Machine-learning estimates, not calculations

| compound | method | remark | result |
|---|---|---|---|
| cubic BaSnO3(100) with a CsCl-type SmRh(111) overlayer | ML-r²SCAN+rVV10 | this method failed a lab check: work of separation | work per unit area to separate the interface into two free surfaces 3.19 J/m² |
| rhombohedral BiAlO3(11-20) with a trigonal Si3N4(10-10) overlayer | ML-r²SCAN+rVV10 | - | work per unit area to separate the interface into two free surfaces 4.43 J/m² |
| Fd-3m Fe3O4(100) on Pnnm PtGe2(110) | ML-r²SCAN+rVV10 | - | work per unit area to separate the interface into two free surfaces 1.13 J/m² |
| trigonal Er2O2Se(0001) with a paraelectric BaAl2O4(0001) overlayer | ML-r²SCAN+rVV10 | - | work per unit area to separate the interface into two free surfaces 1.49 J/m² |
| cubic C(110) with a cubic KTaO3(110) overlayer | ML-r²SCAN+rVV10 | - | work per unit area to separate the interface into two free surfaces 1.32 J/m² |
| trigonal GeO2(10-10) with a tetragonal Nb5Te4(110) overlayer | ML-r²SCAN+rVV10 | this method failed a lab check: work of separation | work per unit area to separate the interface into two free surfaces 1.53 J/m² |
| Fm-3m ZrB12(110) on Pnma Ru2Si(100) | ML-r²SCAN+rVV10 | - | work per unit area to separate the interface into two free surfaces 4.9 J/m² |
| trigonal Ta2C(01-11) with a cubic LaRh2(110) overlayer | ML-r²SCAN+rVV10 | - | work per unit area to separate the interface into two free surfaces 3.8 J/m² |
| rhombohedral Al2O3(01-12) with a cubic Na2S(111) overlayer | ML-r²SCAN+rVV10 | - | work per unit area to separate the interface into two free surfaces 0.54 J/m² |
| Bi(0001) in contact with V2C(111) | ML-r²SCAN+rVV10 | this method has passed no lab check, and failed one on pairs that react | reversible work per unit area to separate the interface into two free surfaces 1.68 J/m² |
| tetragonal FePt(101) with an AlB2-type ThNi2(0001) overlayer | ML-r²SCAN+rVV10 | - | work per unit area to separate the interface into two free surfaces 3.7 J/m² |
| orthorhombic Ba2ZnSb2(110) with a fcc Ni(100) overlayer | ML-r²SCAN+rVV10 | this method failed a lab check: work of separation | work per unit area to separate the interface into two free surfaces 1.35 J/m² |
| fcc Cu(111) with a cubic LaH2(110) overlayer | ML-r²SCAN+rVV10 | - | work per unit area to separate the interface into two free surfaces 1.67 J/m² |
| tetragonal Cr5B3(101) with a tetragonal NbPd3(001) overlayer | ML-r²SCAN+rVV10 | - | work per unit area to separate the interface into two free surfaces 5.42 J/m² |
| Cd(0001) in contact with YF3(001) | ML-r²SCAN+rVV10 | this method failed a lab check: a work of adhesion's change between two substrates | reversible work per unit area to separate the interface into two free surfaces 0.37 J/m² |
| cubic LiBr(100) with a tetragonal SrMoO4(101) overlayer | ML-r²SCAN+rVV10 | - | work per unit area to separate the interface into two free surfaces 0.42 J/m² |
| β-BeO2H2(001) with a fluorite-type NiSi2(111) overlayer | ML-r²SCAN+rVV10 | this method failed a lab check: work of separation | work per unit area to separate the interface into two free surfaces 0.48 J/m² |
| palmierite-type Ba3P2O8(0001) with a hexagonal ZrB2(0001) overlayer | ML-r²SCAN+rVV10 | this method failed a lab check: work of separation | work per unit area to separate the interface into two free surfaces 0.5 J/m² |
| B2 TiTc(110) with a cubic NbO(100) overlayer | ML-r²SCAN+rVV10 | - | work per unit area to separate the interface into two free surfaces 4.22 J/m² |
| Pd(001) in contact with N-terminated Ta2N(11−21) | ML-r²SCAN+rVV10 | this method has passed no lab check, and failed one on pairs that react | reversible work per unit area to separate the interface into two free surfaces 3.05 J/m² |
| Im-3m Ta(100) on Pnma BaBr2(100) | ML-r²SCAN+rVV10 | this method failed a lab check: work of separation | work per unit area to separate the interface into two free surfaces 0.74 J/m² |
| rock-salt NaI(100) with a cubic KZnF3(100) overlayer | ML-r²SCAN+rVV10 | - | work per unit area to separate the interface into two free surfaces 0.45 J/m² |
| TaN(11-20) (P-62m) with a cubic LaMg2(110) overlayer | ML-r²SCAN+rVV10 | - | work per unit area to separate the interface into two free surfaces 3.01 J/m² |
| Fm-3m Pt(111) on Pm-3m NbIr3(110) | ML-r²SCAN+rVV10 | - | work per unit area to separate the interface into two free surfaces 4.83 J/m² |